Estimates for ideal, clean interfaces

{"compound": "Fm3̄m NbN(100) on a Cmcm Pd₃S(001) substrate", "method": "ML-predicted r2SCAN+rVV10", "work of separation [J/m²]": 2.06}
{"compound": "Pnma Ni₂Si(100) on a P2₁/m Ta₂Se₃(101̄) substrate", "method": "ML-predicted r2SCAN+rVV10", "work of separation [J/m²]": 1.51}
{"compound": "I4/m Nb₄N₅(001) on a Pn3̄m Ag₂O(100) substrate", "method": "ML-predicted r2SCAN+rVV10", "remark": "this method failed a lab check: work of separation", "work of separation [J/m²]": 3.29}
{"compound": "P4/nmm Ta₂Se(001) on a F4̄3m InSb(100) substrate", "method": "ML-predicted r2SCAN+rVV10", "remark": "this method failed a lab check: work of separation", "work of separation [J/m²]": 0.4}